Machine-learning estimates, not calculations

At the surrogate HSE06 hybrid DFT level, the complex formed by phosphorus at the oxygen position and arsenic at the oxygen position in θ-Al2O3 [C2/m] shows a binding energy (positive if they attract) (As_O(+1) + P_O(+3) → As_O–P_O(+4)) of 1.27 eV.
At the estimated HSE06 hybrid DFT level, the complex formed by tantalum at the hafnium position and scandium at the hafnium position in monoclinic HfO2 [P21/c] shows a binding energy (positive if they attract) (between neutral defects) of 4.29 eV.